Machine-learning estimates, not calculations

{"formula": "alpha-Al2O3", "sg": "R-3c", "case": "C on O's site next to interstitial vanadium (V, which isn't a vacancy)", "xc": "surrogate HSE06", "remark": "shallow levels aren't counted", "(+/0) level relative to the valence band maximum [eV]": 4.33}
{"formula": "hafnon (HfSiO4)", "case": "complex of an Y atom occupying a Si site and a vacancy on the O site", "xc": "estimated HSE06", "remark": "shallow levels aren't counted", "transition level above valence band (+1/0) [eV]": 4.3}
{"formula": "sinoite (Si2N2O)", "case": "Al on Si's site next to Ba on Si's site", "xc": "ML-HSE06", "pair binding energy at total charge -2 [eV]": -0.2}
{"formula": "fluorite CaF2", "case": "first-neighbour pair formed by La on the Ca sublattice and Ni at an interstitial site", "xc": "ML-estimated HSE06", "binding energy for all-neutral constituents [eV]": 1.12}
{"formula": "h-BN", "case": "Ca_B-Sc_B complex", "xc": "ML-predicted HSE06", "binding energy with pair and constituents neutral [eV]": 1.04}
{"formula": "CdTe", "sg": "F-43m", "case": "scandium hopping via vacancies, zinc-blende, on Cd's site, paired with a vacancy of Cd, charge -1", "xc": "surrogate HSE06", "migration barrier [eV]": 1.26}
{"formula": "3C-SiC", "case": "W_C with a neighbouring V_C in the +2 charge state", "xc": "surrogate r2SCAN", "migration barrier [eV]": 5.58}
{"formula": "baddeleyite (ZrO2)", "case": "complex of one F atom in an interstitial position and the B_Zr substitutional defect at nearest-neighbour separation", "xc": "ML-predicted HSE06", "remark": "shallow levels aren't counted", "E_C − ε(0/-2) [eV]": 3.38}
{"formula": "Si-I", "case": "first-neighbour pair formed by the Si interstitial and P on the Si sublattice", "xc": "ML-predicted HSE06", "energy lowering upon pairing, P_Si(+1) + Si_i(-1) → P_Si–Si_i(0) [eV]": 1.2}
{"formula": "bixbyite Y2O3", "case": "-1 state of the As_O–V_O complex", "xc": "ML-estimated HSE06", "energy barrier for diffusion (excluding formation) [eV]": 3.01}
{"formula": "InGaZnO4", "sg": "P2/m", "case": "single Nb atom replacing In and Al at a site normally held by Ga on neighbouring sites, an ordered alloy", "xc": "estimated HSE06", "binding energy (attraction positive) for Al_Ga(0) + Nb_In(+2) → Al_Ga–Nb_In(+2) [eV]": 0.04}
{"formula": "α-BeO", "case": "Mg substituting for Be paired with a Re_Be substitution", "xc": "surrogate HSE06", "pair binding energy at total charge -3 [eV]": 0.53}